Learned estimates of DFT results for known or invented materials.

[ML-r2SCAN+rVV10] PuS3 (2L) (remark: this method failed a lab check): work of separation = 0.32 J/m²
[ML-r2SCANh] AuInGeSe3 [Cmcm]: static dielectric constant = 43
[ML-r2SCAN with HSE06's shift] amorphous Se47La32Sb21 (remark: a learned potential made the glass; this method failed a lab check): estimated Tauc gap = 1.6 eV
[ML-r2SCAN+rVV10] Cs3(SeK)Se [P21/c], (011) surface: ionization potential = 2.6 eV